Predictions of a model fitted to DFT for known or invented materials.

| Compound | Symmetry | Case | Functional | Remark | Result |
|---|---|---|---|---|---|
| RuO2 (100) on SrMg2Sb2 (0001) | - | - | ML-r2SCAN+rVV10 | this method failed a lab check | work of interfacial separation 1.70 J/m² |
| a-SnO2–Ga2O3–B2O3–WO3 (71.5 mol% SnO2, 16.4 mol% Ga2O3, 4.8 mol% B2O3, 7.3 mol% WO3) | - | - | ML-r2SCAN with HSE06's shift | a learned potential made the glass; this method failed a lab check | estimated Tauc gap 2.96 eV |
| hexagonal Ta4Al3 | P6/mmm, #191 | (10-10) surface | ML-r²SCAN | - | surface energy per unit area 2.31 J/m² |
| Sc(0001) on SnO2(100) (rutile structure) | - | - | ML-r2SCAN+rVV10 | this method failed a lab check | work of separation (WoS) 5.17 J/m² |
| MgAs2 | I4122 | Si on As's site | ML-DD-RSH-CAM | further charges may be stable | ε(+1/0) − E_v 0.52 eV |
| orthorhombic Sr2CdP2 | Cmc21, #36 | - | ML-r2SCAN+rVV10 | - | estimated energy band gap 1.35 eV |
| monoclinic As2Te3 | P21/c, #14 | neutral V_As, As-rich | ML-r2SCAN+rVV10 | - | E_form 1.12 eV |
| orthorhombic GeTa2O6 | Pnma, #62 | - | ML-r²SCAN | - | electron band mass 1.80 m₀ |
| triclinic Si2Sb4Se5S5 | P1, #1 | - | ML-r²SCAN | - | ε_∞ (r2SCAN) 7.84 |
| Mg6CdO7 | R-3m | - | ML-r²SCAN | - | m_h 1.89 m₀ |
| trigonal Sr3Al3Ge2SbO14 | P321, #150 | C_O | ML-HSE06 | further charges may be stable | ε(+1/0) − E_v 3.33 eV |
| Mg4SnB2 | R-3m | (01-111) surface | ML-r²SCAN | - | E_ad of O using r²SCAN -2.10 eV |